Read every value below as a machine-learned estimate of what the stated method would give, not as a calculation or measurement. Some random noise has been added.

What does ML-predicted r2SCAN give for the segregation energy (best interface site versus semiconductor bulk, negative values favour pile-up) of Zr at an interstitial site sitting between the amorphous Ho0.7Si0.3O1.41N0.16 film and the Ge(001) surface (remark: an idealized interface; a learned potential made the glass)? -5.2 eV.
The ML-predicted HSE06 pair binding energy (energy of the isolated neutral defects minus that of the neutral pair) for substitutional Se and the H-on-Si substitution in adjacent positions in the silicon lattice is 2.94 eV.
When zinc-blende GaP with Mo at an interstitial site sitting right next to one O atom in an interstitial position is treated with ML-predicted HSE06, the association energy (energy released on pairing, with all species neutral) is 1.59 eV.
Using ML-predicted HSE06, we find that the binding energy for Hf on the Mg sublattice as a nearest neighbour of the Te_O substitutional defect in rock-salt MgO (remark: all defects neutral) is -0.4 eV.
The relaxed work of separation (cost per unit area of detaching the film, with the impurity on the more favourable face) obtained with ML-predicted r2SCAN for the TiN(001)/tungsten carbide-type TaN(10-10) junction incorporating C at 0.30 monolayer coverage (remark: not checked against measurements) is about 0.6 J/m².
The ML-predicted HSE06 prediction for the binding energy (drop in energy from two distant neutral defects to one neutral pair) of monolayer WSe2 containing an extra Ta atom on the monolayer and one F atom adsorbed on the sheet as nearest neighbours is 3.27 eV.
ML-predicted HSE06 predicts the neutral binding energy (referenced to the two isolated neutral defects, positive if pairing is favoured) for a single C atom replacing S paired with the Se-on-S substitution at nearest-neighbour distance in monolayer MoS2 to be 0.85 eV.
System: substitutional Mo on the Ga site directly beside an extra Pt atom between lattice sites in In0.5Ga0.5As, with In and Ga in alternate (001) planes (the real alloy is mostly random); functional: ML-predicted HSE06; neutral-state binding energy: 1.3 eV.
As for the amorphous Tb2O3/Si(001) interface with a single O interstitial (remark: an idealized interface; a learned potential made the glass), the dopant segregation energy with ML-predicted r2SCAN comes out at -2.04 eV.
The total binding energy (energy released on assembling the neutral cluster from isolated neutral defects) obtained with ML-predicted HSE06 for a complex of one vacancy and three Al and one Bi on adjoining lattice sites in silicon is about 5.36 eV.
For the 1NN complex of interstitial H with Zr substituting for Zn in ZnTe (F-43m), the association energy (energy released on pairing, with all species neutral) at the ML-predicted HSE06 level of theory is 2.12 eV.
Entry for Ta5Si3 on Si(111) with Bi on a host lattice site at the interface (remark: an idealized interface): ML-predicted r2SCAN segregation energy = -0.97 eV.
